ML-r2SCAN meta-GGA gives I15SnGe4 (P4/mmm) a plasma frequency ωp of 1.75 eV.

ML-r2SCAN, without spin-orbit coupling, over all directions predicts that Li3RuSe2O2 (P2/c) has an electron band mass of 2.19 m_e.